Properties predicted by machine learning for materials that may not exist

formula, space group, system, theory, remark, result
Ir(111) deposited on scheelite-structured BaWO4(101), -, -, ML-r²SCAN+rVV10 with HSE06 band edges, -, ΦBn 3.2 eV
Np3O2, I4/mmm, "Np and O on each other's sites, charge: 0", ML-r²SCAN+rVV10, -, energy required to interchange two atoms on nearby lattice sites 6.7 eV
Ge(111) with a VSn2 overlayer, -, -, ML-r²SCAN with HSE06 band edges, this method failed a lab check, ΦBn 0.7 eV
Ni4GaO8, "R-3m, No. 166", (0001) facet, an ML model of the study of adsorption in HSE06+D4 (starting from r²SCAN's structures), -, hydrogen adsorption energy E_ads at the HSE06-D4 level -1.5 eV
AlAs2, I4122, -, ML-TASK, -, estimated E_gap 1.6 eV
"junction between Al0.125Ga0.875As and GaP, (001) orientation, at the in-plane lattice constant of Al0.25Ga0.75As", -, -, ML-HSE06 + spin-orbit coupling, this method failed a lab check, conduction band offset of GaP with respect to Al0.125Ga0.875As -0.1 eV
Mn3Sr2As2O2, "I4/mmm, No. 139", at 300 K, ML-DFT-r2SCAN, -, phonon thermal conductivity of the isotopically pure crystal 4 W m-1 K-1
Nb2Ni3Cu, P63/mmc, (10-10) surface, ML-DFT-r2SCAN, -, WF 4.3 eV
Be3MgO4, "R3m, No. 160", "diffusion of interstitial Mg, ion charge: 2, path: the easiest", ML-HSE06 on a learned potential's paths, -, migration barrier Em 0.7 eV
GaAs0.5Sb0.5/Al0.3125Ga0.6875P on GaSb(110), -, -, ML-HSE06 + spin-orbit coupling, this method failed a lab check, valence band offset of GaAs0.5Sb0.5 with respect to Al0.3125Ga0.6875P 0.5 eV
Ca6SiN2, C2/m, (111) surface, ML-r²SCAN+rVV10, -, surface energy σ 0.7 J/m2
SiGe2Pb3W3O15, "P-1, No. 2", -, ML-r²SCAN+U and PBEsol+U, -, total (electronic + ionic) dielectric constant 29
Rb2B2O7, "C2/c, No. 15", -, ML-r²SCAN+U, without LO-TO splitting, highest-frequency Γ mode without LO–TO splitting 1360 1/cm
Zn12CoAg2Ir, R3, -, ML-PBEsol + spin-orbit coupling, -, intrinsic resistivity at 300 K 33 μΩ·cm
monolayer h-BN on RuO2(110), -, -, ML-r²SCAN+rVV10, -, work of adhesion W_adh for rigid separation 0.4 J/m2
amorphous (La0.83Y0.17)2O3, -, -, ML-r²SCAN+rVV10, a learned potential made the glass, density 6.0 g/cm3
I4mm BaSrTi2O6(110) [perovskite (100)] on P63mc CdS(11-20), -, -, ML-r²SCAN+rVV10 with HSE06 band edges, -, valence band offset of BaSrTi2O6 with respect to CdS -1.3 eV
YNbO3, P-3, -, ML-DD-RSH-CAM with spin-orbit coupling, -, estimated E_gap 2.1 eV
RhEr2Na3S6, "C2/m, No. 12", (10-1) facet, ML-DFT-r2SCAN, -, surface energy σ 0.5 J/m2
amorphous Y-Al-Si-O (cation ratio Y:Al:Si = 36:35:29), -, -, ML-DFT-r2SCAN, a learned potential made the glass, estimated electronic gap counting tail states 4.5 eV
Sc4SbP2, "Cmcm, No. 63", -, ML-DFT-r2SCAN, -, plasma energy 2.2 eV
Ga3NiZr4, "Pmm2, No. 25", "neutral Ni vacancy, Ni-rich", ML-DFT-r2SCAN, -, formation energy E_f 1.9 eV
GaTeI, "Pnma, No. 62", F-for-Te substitution, "an ML model of the study of a defect (r²SCAN+rVV10, against HSE06's band edges)", further charges may be stable, mid-gap defect formation energy in the most favourable chemical-potential limit 1.6 eV
"Pnma GeS(100) on F-43m InP(100), fit 2", -, -, ML-r²SCAN+rVV10 with HSE06 band edges, -, valence band offset of GeS with respect to InP -0.1 eV
"amorphous molybdenum-germanium-silicon-tellurium (9 at.% Mo, 13 at.% Ge, 48 at.% Si and 30 at.% Te)", -, -, ML-DFT-r2SCAN, a learned potential made the glass, εs 17
InBiNa2Cl6, "R3, No. 146", -, ML-r²SCAN+rVV10, -, incompressibility 17 GPa
amorphous Si-W-B-O (cation ratio Si:W:B = 63:30:7), -, -, ML-DFT-r2SCAN, a learned potential made the glass, εs 5.3
TiO4Se, "Pmm2, No. 25", -, ML-DFT-r2SCAN, -, high-frequency dielectric constant 4.7
Cr2RbO4, "Fd-3m, No. 227", -, ML-DFT-r2SCAN, -, estimated E_gap 0.0 eV
Cs11Sb3O13, Pm, at 300 K, ML-DFT-r2SCAN, -, phonon thermal conductivity of the isotopically pure crystal 0.4 W m-1 K-1
Al2GdSi2, "P-3m1, No. 164", -, ML-DFT-r2SCAN, -, r2SCAN plasma frequency 4.4 eV
MnMo2OC2, P63/mmc, "O migration by the interstitial mechanism, path: the easiest", ML-r²SCAN on a learned potential's paths, -, migration barrier Em 1.2 eV